* PdRb5O2Te in #123, Pd_{Te}, Δμ at the growth limit of lowest defect ΔHf: ML-r²SCAN with HSE06 band edges (remark: further charges may be stable) defect formation energy E^f for a mid-gap Fermi level 1.14 eV
* amorphous B37N58C5 at 3.114 g/cm³: ML-r²SCAN+rVV10 (remark: a learned potential made the glass) Young's modulus 505 GPa